Rough figures, taken from calculations and perturbed at random

Q: What does approximate r2SCAN meta-GGA give for Sb hopping between interstitial positions in Y2O3 (space group Ia-3) (bixbyite, -1 charge state)?
A: The migration energy (E_m) for three-dimensional transport is 1.3 eV.

Task: estimate the approximate HSE06 hybrid DFT result for K hopping between interstitial positions in CaF2 (space group Fm-3m) (fluorite-type, +1 charge state).
Answer: migration energy (E_m) for three-dimensional transport 2.04 eV

Task: estimate the approximate r2SCAN meta-GGA result for Ar migration by the interstitial mechanism in ZnTe (space group F-43m) (zinc-blende, charge 0).
Answer: migration energy (E_m) for three-dimensional transport 0.85 eV

Q: What does approximate r2SCAN meta-GGA give for Al migration by the interstitial mechanism in SrTiO3 (space group I4/mcm) (tetragonal, charge +3)?
A: The migration energy (E_m) for three-dimensional transport is 0.88 eV.

Task: estimate the approximate HSE06 hybrid DFT result for O hopping between interstitial positions in ordered In0.5Ga0.5As (space group P-4m2) (ordered zinc-blende, neutral).
Answer: ΔE_m for migration in the (0 0 1) plane 1.59 eV

Task: estimate the approximate r2SCAN meta-GGA result for La migration by the interstitial mechanism in GaP (space group F-43m) (zinc-blende, charge +3).
Answer: migration energy (E_m) for three-dimensional transport 0.86 eV

Task: estimate the approximate r2SCAN meta-GGA result for S migration by the interstitial mechanism in BN (space group P63/mmc) (hexagonal, charge 0).
Answer: ΔE_m for migration in the (0 0 1) plane 0.34 eV

Q: What does approximate HSE06 hybrid DFT give for Ru hopping between interstitial positions in ZnS (space group F-43m) (zinc-blende, neutral, unpaired electrons: 2)?
A: The migration energy (E_m) for three-dimensional transport is 1.12 eV.

Q: What does approximate r2SCAN meta-GGA give for H migration by the interstitial mechanism in HfSiO4 (space group I41/amd) (zircon-type, charge -1)?
A: The migration energy (E_m) for three-dimensional transport is 0.37 eV.

Task: estimate the approximate HSE06 hybrid DFT result for Fe hopping between interstitial positions in GaN (+1 charge state, unpaired electrons: 3).
Answer: ΔE_m for migration in the (0 0 1) plane 0.4 eV

Task: estimate the approximate r2SCAN meta-GGA result for vacancy-assisted diffusion of substitutional In on Ga sites in GaSb (-3 charge state).
Answer: migration energy (E_m) for three-dimensional transport 2.2 eV

Q: What does approximate HSE06 hybrid DFT give for Li migration by the vacancy mechanism in ZnO (space group P63mc) (wurtzite, on Zn's site, paired with a vacancy of Zn, charge -3) (remark: The guest and the vacancy have formal charges of one sign, so they may repel, and be kept together only by the definition)?
A: The ΔE_m for migration in the (0 0 1) plane is 1.1 eV.

Q: What does approximate r2SCAN meta-GGA give for Li migration by the interstitial mechanism in ZrO2 (space group P21/c) (monoclinic, charge +1)?
A: The ΔE_m for migration in the (1 0 0) plane is 0.81 eV.

Task: estimate the approximate r2SCAN meta-GGA result for vacancy-assisted diffusion of substitutional Ga on Mg sites in MgO (-1 charge state).
Answer: migration energy (E_m) for three-dimensional transport 2.02 eV

Task: estimate the approximate r2SCAN meta-GGA result for N migration by the vacancy mechanism in AlAs (space group F-43m) (zinc-blende, on As's site, paired with a vacancy of As, charge +1).
Answer: migration energy (E_m) for three-dimensional transport 3.17 eV

Task: estimate the approximate r2SCAN meta-GGA result for K hopping between interstitial positions in ZrSiO4 (space group I41/amd) (zircon-type, +1 charge state).
Answer: migration barrier E_m in the [0 0 1] direction 0.15 eV

Q: What does approximate r2SCAN meta-GGA give for C hopping between interstitial positions in InP (neutral, unpaired electrons: 2) (remark: If the spin changes on the way, to 0 unpaired electrons, the barrier in r2SCAN could be as low as 1.05 eV; If the spin changes on the way, to 0 unpaired electrons, the barrier in HSE06 could be as low as 1.12 eV)?
A: The migration energy (E_m) for three-dimensional transport is 1.12 eV.

Q: What does approximate r2SCAN meta-GGA give for P migration by the vacancy mechanism in SiC (space group F-43m) (3C, on Si's site, paired with a vacancy of Si, charge 0, unpaired electrons: 1)?
A: The migration energy (E_m) for three-dimensional transport is 4.13 eV.

Q: What does approximate r2SCAN meta-GGA give for La hopping between interstitial positions in TiO2 (space group P42/mnm) (rutile, +3 charge state) (remark: The r2SCAN search in the smaller supercell gave a path whose top lies 0.3 eV above this path's highest saddle in that same cell; r2SCAN's barrier changed by -0.38 eV from the smaller supercell to the larger, so it may not be converged in the cell's size; In r2SCAN a form with the displaced host atom further from the guest, or the host further rearranged, lies up to 0.7 eV below the lowest compact form)?
A: The migration energy (E_m) for three-dimensional transport is 1.39 eV.

Task: estimate the approximate HSE06 hybrid DFT result for Na hopping between interstitial positions in Si (+1 charge state).
Answer: migration energy (E_m) for three-dimensional transport 1.56 eV

Q: What does approximate r2SCAN meta-GGA give for Pd hopping between interstitial positions in Al5Y3O12 (space group Ia-3d) (garnet, +2 charge state)?
A: The migration energy (E_m) for three-dimensional transport is 1.06 eV.

Q: What does approximate HSE06 hybrid DFT give for B hopping between interstitial positions in ZnSe (+3 charge state)?
A: The migration energy (E_m) for three-dimensional transport is 1.27 eV.

Q: What does approximate r2SCAN meta-GGA give for F migration by the interstitial mechanism in Mo (space group Im-3m) (bcc)?
A: The migration energy (E_m) for three-dimensional transport is 0.71 eV.

Q: What does approximate r2SCAN meta-GGA give for Ti migration by the vacancy mechanism in ZrN (space group Fm-3m) (rock-salt, on Zr's site, paired with a vacancy of Zr) (remark: The lowest form has the vacancy as far from the guest as the definition allows, so they may repel, and be kept together only by the definition)?
A: The migration energy (E_m) for three-dimensional transport is 3.95 eV.